According to ML-r2SCAN+rVV10, lead (001) bonded to rock salt-type vanadium carbide (110) (remark: this method failed a lab check) has an interface separation energy of 1.91 J/m2.
At the ML-r2SCAN level, the (001) face of CaSb10O10Se6 (C2/c, No. 15) (from the bulk band edges) shows an ionisation energy of 5.56 eV.
At the ML-r2SCAN+U level, the (11-20) face of SnMnF6 (R-3m, No. 166) shows an ionisation energy of 7.83 eV.
At the ML-r2SCAN level, a neutral iridium monovacancy in Ir19Al18P24 (I4/mmm, No. 139) (Ir-rich) shows an E_f of -0.06 eV.
At the ML-r2SCAN level, the (21-34) face of Sc7MgBr12 (R-3, No. 148) shows an ionisation energy of 3.77 eV.
At the ML-r2SCAN+rVV10 with HSE06 band edges level, rhenium (0001) bonded to orthorhombic perovskite-type calcium titanate (100) shows an n-type barrier height of 0.17 eV.
According to ML-r2SCAN, La2ScNi5 (Pbam, No. 55) has an estimated bandgap energy of 0.00 eV.
According to ML-r2SCAN, amorphous P85Hf15 oxynitride with 40% N (remark: a learned potential made the glass) has a static relative permittivity of 7.33.
At the ML-r2SCAN+rVV10 level, a-Zr85H15 (at.%, 2.505 g/cc) (remark: a learned potential made the glass) shows a Young's modulus E of 86 GPa.
According to ML-r2SCAN, Mg2ZrSe4 (Pbam) has a high-frequency dielectric constant of 7.77.
At the ML-r2SCAN+rVV10 level, monolayer ZrSe3 on Al(111) shows an unrelaxed separation energy per unit area of 0.98 J/m2.
According to an ML model of the study of adsorption in HSE06+D4 (starting from r2SCAN's structures), the (10-10) face of Ti2CMo2 (P3m1, No. 156) has an E_ads of OH (HSE06+D4) of -2.49 eV.